# Estimates from a network trained on simulations for possibly hypothetical materials (not first-principles results)

CdCu2P4H12N2O18 (R3) by ML-GW (G₀W₀@r2SCAN) => estimated Eg 4.2 eV
MnIn3O6 (R-3) by ML-HSE06 => estimated Eg 1.6 eV
TlGe3SbTe5 (Cm) by ML-HSE06 => estimated Eg 0.6 eV
calcium scandium oxide (Pbcn) by ML-HSE06 => estimated Eg 5.4 eV
RbAsSe2 (P21/c) by ML-DD-RSH-CAM with spin-orbit coupling => estimated Eg 2.6 eV
Ba2Ge3Te2Se4 (P-4m2) by ML-HSE06 => estimated Eg 0.4 eV
Nb4Cr3OsO13 (P4/mmm) by ML-HSE06 => estimated Eg 0.2 eV
VTe2I2 (C2/m) by ML-HSEsol => estimated Eg 1.2 eV
CsPb26Se26Br (Fm-3m) by ML-HSE06 => estimated Eg 0.9 eV
Ti2BiCrO6 (P21/c) by ML-HSE06 => estimated Eg 1.9 eV
CsSrTlF6 (Imma) by ML-HSE06 => estimated Eg 5.0 eV
MgMnWO6 (P4_2nm) by ML-HSE06 => estimated Eg 2.4 eV
Na2SiTeSe2 (Cmc2_1) by ML-HSE06 => estimated Eg 2.8 eV
NiKTaSe3 (P2_1/m) by ML-HSE06 => estimated Eg 0.2 eV
C14H13BrF4N2O (P-1) by ML-HSE06 => estimated Eg 4.3 eV
Sr2Si5N8 (P2/m) by ML-DD-r2SCANH with spin-orbit coupling => estimated Eg 5.3 eV